Approximate values from a learned model (not first-principles results).

O2Ni3Si (space group R-3m)
functional: ML-r2SCAN meta-GGA
plasma frequency: 2.54 eV

GaF3(10-11) with a CuMnAs(100) overlayer, coincidence cell 2
functional: ML-r2SCAN+rVV10 with HSE06 band edges
remark: this method failed a lab check
electron barrier: 1.53 eV

Ti2SnB2 (space group Pmmn)
functional: ML-r2SCAN meta-GGA
formation energy: -0.77 eV/atom

a-Si0.39Mg0.36La0.25O0.99N0.35
functional: an ML model of a learned potential
density: 4.03 g/cm³

CuAu(101)/MgF2(101) interface
functional: ML-r2SCAN+rVV10 with HSE06 band edges
electron barrier: 3.60 eV

Zr2Rh2Au (space group P4/mbm)
functional: ML-r2SCAN meta-GGA
estimated band gap: 0.00 eV

MgIn2HfP4 (space group Pc)
functional: ML-r2SCAN+rVV10
formation energy: -0.57 eV/atom

amorphous Ge18La12Te40Se30
functional: ML-r2SCAN+rVV10
remark: a learned potential made the glass
formation energy: -0.34 eV/atom

ZnCdGe2P4 (space group Pc)
functional: ML-HSEsol
remark: without LO-TO splitting
highest zone-center phonon: 410 cm-1

La12Y2Se27 (space group P2/c)
functional: ML-HSE06+D3
estimated band gap: 0.69 eV

ScHfZnGa3Al10 (space group P4mm)
functional: ML-r2SCAN meta-GGA
resistivity at 300 K: 12.1 μΩ cm

Ti5Fe6Ga (space group Cmmm)
functional: ML-r2SCAN meta-GGA
bulk modulus: 188 GPa

AlGaN2(10-10)–Ti3Au interface
functional: ML-r2SCAN meta-GGA
interface energy: -0.20 J/m²

Zn55Ge23Sn12Si10 metallic glass
functional: ML-r2SCAN+rVV10
remark: a learned potential made the glass
Young's modulus: 64 GPa

Y3Ag4Sn13(211) slab (space group Pm-3n)
functional: ML-r2SCAN meta-GGA
surface energy: 0.53 J/m2

Ca2Dy2Sn3O11 (space group I-4c2)
functional: ML-r2SCAN meta-GGA
shear modulus: 72 GPa